Machine-learning estimates for possibly hypothetical materials (not simulated directly):

Formula	Functional	Remark	Dielectric constant κ (static)
glassy 54HfO2·31TiO2·14.9Lu2O3	ML-r²SCAN	a learned potential made the glass	20
glassy 78.2SnO2·11.7Al2O3·10.1ZnO	ML-r²SCAN	a learned potential made the glass	14
amorphous Sb30As26Te18S26	ML-r²SCAN	a learned potential made the glass	27
amorphous Sb19Te54S24Se3	ML-r²SCAN	a learned potential made the glass	32